Compound & Symmetry & Method & Remark & Result \\
\hline
RuAsP3 & P1 & ML-r2SCAN+rVV10 & - & mh* 0.81 m0 \\
Sr2LaPaAs4 & P2/m & ML-r2SCAN+rVV10 & - & K0 64 GPa \\
P31c Si3N4(10-10) on Fm-3m VN(100), fit 2 & - & ML-r2SCAN+rVV10 & this method failed a lab check & work of separation W_sep 2.09 J m-2 \\
1L PdSe2/Ta(110) interface & - & ML-r2SCAN+rVV10 & - & unrelaxed interfacial cleavage energy 5.60 J m-2 \\